Surrogate-model predictions

Crystal & Space group & System & Method & Result \\
\hline
zinc-blende GaAs & - & Cl at an interstitial site directly beside the Ni interstitial & ML-HSE06 & fixed-charge binding energy for Cl_i(0) + Ni_i(0) → Cl_i–Ni_i(0) 0.43 eV \\
monoclinic HfO2 & P21/c & first-neighbour pair formed by Cd on the Hf sublattice and substitutional Mg on the Hf site & ML-predicted HSE06 & binding energy (positive if they attract) (Cd_Hf(0) + Mg_Hf(0) → Cd_Hf–Mg_Hf(0)) 0.95 eV \\
InGaZnO4 & P2/m & Sr on Zn's site next to Ti on Ga's site, an ordered alloy & ML-predicted HSE06 & binding energy (positive if they attract) (between neutral defects) 0.11 eV \\
monoclinic ZrO2 & P21/c & Cl_O substitutional defect and one Ba atom in place of a host Zr atom on neighbouring sites & surrogate HSE06 & binding energy (positive if they attract) (Ba_Zr(0) + Cl_O(+1) → Ba_Zr–Cl_O(+1)) 0.87 eV \\
β-Ga2O3 & - & Zr on Ga's site next to Zr on Ga's site & surrogate HSE06 & binding energy of the +2 complex -0.31 eV \\
4H-SiC & - & O_C-Cl_i pair & surrogate HSE06 & binding energy (positive if they attract) (O_C(0) + Cl_i(+1) → O_C–Cl_i(+1)) 3 eV \\
zinc-blende SiGe & - & K on Si's site next to N on Ge's site, an ordered alloy & surrogate HSE06 & energy gain upon K_Si(-1) + N_Ge(-1) → K_Si–N_Ge(-2) 2.47 eV \\
zinc-blende AlAs & F-43m & V_As defect paired with an empty As lattice site at nearest-neighbour distance & ML-predicted HSE06 & binding energy of the neutral pair 1.3 eV \\
diamond (C) & - & Se substituting for C in the first coordination shell of one Al atom in place of a host C atom & estimated HSE06 & Fermi-level-dependent binding energy at the valence band's top 1.51 eV \\
BN & F-43m & interstitial Li next to interstitial Na & estimated HSE06 & pair binding energy for a Fermi level at the valence band's top -0.4 eV \\
sinoite (Si2N2O) & - & Ti_Si substitution beside substitutional C on the O sublattice & ML-estimated HSE06 & pair binding energy (C_O(+1) + Ti_Si(0) → C_O–Ti_Si(+1)) 0.24 eV \\
HfZrO4 & Pc & substitutional C on the O site in the first coordination shell of one Zn atom in place of a host Hf atom, an ordered alloy & ML-predicted HSE06 & binding energy of the neutral pair 6.19 eV \\
quartz (SiO2) & P3221 & N on O's site next to interstitial Fe & ML-HSE06 & defect-pair binding energy for N_O(0) + Fe_i(+1) → N_O–Fe_i(+1) 2.01 eV \\
B1 MgO & - & single Cu interstitial in the first coordination shell of N substituting for O & surrogate HSE06 & association energy for N_O(0) + Cu_i(+2) → N_O–Cu_i(+2) 0.65 eV \\
zircon-type HfSiO4 & - & Ti on the Hf sublattice next to a single Ga atom replacing Hf & ML-HSE06 & binding energy of the complex formed via Ga_Hf(-1) + Ti_Hf(0) → Ga_Hf–Ti_Hf(-1) 0.12 eV \\
bulk 2H-WS2 & - & Ti_W-Cu_i pair & surrogate HSE06 & energy lowering upon pairing, Ti_W(-1) + Cu_i(+1) → Ti_W–Cu_i(0) 0.81 eV \\